formula	space group	case	functional	remark	result
Rb₂SnTe₄	C2/m	(11-2) face	ML-RPBE	-	adsorption energy of CO by RPBE -0.01 eV
a-Pb₀.₇₇P₀.₂₃	-	-	ML-r2SCAN+rVV10	a learned potential made the glass	density 7.67 g/cm³
Ti₃Se₄ (10-10) [P6₃/m]/BaF₂ (111) [Fm-3m] contact, coincidence cell 2	-	-	ML-r2SCAN+rVV10 with HSE06 band edges	this method failed a lab check	electron barrier 1.95 eV
Hg0.25Mg0.75S0.6875Te0.3125/InAs on InP(001)	-	-	ML-HSE06 + SOC	this method failed a lab check	hole barrier from the first layer into the second -0.85 eV
Ru(Ca) alloy at 500 K	-	-	ML-DFT (r2SCAN)	-	free energy of segregation to grain boundaries -1.18 eV
PdPtAu6	P4/mmm	(102) surface	ML-DFT (r2SCAN)	-	adsorption energy of F by r2SCAN 0.45 eV
Ti₄Al₃Si	Pmma	(100) face	ML-DFT (PBEsol)	-	surface energy 1.88 J/m2
melt-quenched amorphous Sc₀.₅₈Si₀.₃₃Zr₀.₀₉O₁.₇₁	-	-	ML-DFT (r2SCAN)	a learned potential made the glass	static dielectric constant 13.2
SmPd2Ge2	P4/nmm	(112) surface	an ML model of the study of adsorption in HSE06 (starting from r2SCAN's structures)	-	adsorption energy of N by HSE06 0.30 eV
AlSb (100) [F-43m] on a BaSnO₃ (110) [Pm-3m] substrate	-	-	ML-r2SCAN+rVV10 with HSE06 band edges	-	valence offset (film less substrate) 2.93 eV
Rb₂Cr₅Ga₃F₂₁	P-1	-	ML-r2SCAN+U+rVV10 and HSE06	-	static dielectric constant 7.2
ScInMo₄Rh₅W	R-3m	-	ML-DFT (PBEsol)	-	resistivity at 300 K 36.5 μΩ cm
Ce (111)/AlN (10−10)	-	-	ML-r2SCAN+rVV10	this method failed a lab check	work of separation 2.47 J/m²
BaAg₅ (11-21) [P6/mmm]/MgPdF₆ (01-12) [R-3] contact	-	-	ML-r2SCAN+rVV10 with HSE06 band edges	this method failed a lab check	electron barrier 0.78 eV
rubidium uranate	I4/mmm	O interstitial migration, path: the easiest	ML-r2SCAN on a learned potential's paths	-	migration barrier 1.46 eV
GaSRhSi₂	I-4m2	-	ML-DFT (r2SCAN)	-	formation energy -0.41 eV/atom
BaAl₄O₇	Pnma	-	ML-DFT (r2SCAN)	-	electron effective mass 0.44 m_e
HfSiO₄ with a crystalline Ru₃Ti metal gate, with 4.5 O/nm² at the interface	-	-	ML-DFT (r2SCAN)	a learned potential made the glass; this method failed a lab check	effective work function 4.85 eV
HgGeS	P3m1	-	ML-r2SCAN and r2SCAN+rVV10	-	electronic permittivity 10.4
Ba₄As₂O (101) [I4/mmm] on an Al₂O₃ (0001) [R-3c] substrate	-	-	ML-r2SCAN+rVV10 with HSE06 band edges	-	valence offset (film less substrate) 3.83 eV
melt-quenched amorphous Se₀.₇₄Ga₀.₁₈As₀.₀₈	-	-	ML-r2SCAN+rVV10	a learned potential made the glass	formation energy -0.20 eV/atom
RbSmFeO3	P21/m	-	ML-r2SCAN+U	-	hole mass 7.3 m_e
V₄PdB₄	Immm	-	ML-DFT (PBEsol)	-	bulk modulus 269 GPa
amorphous B13Se87	-	-	ML-DFT (r2SCAN)	a learned potential made the glass	static dielectric constant 7.9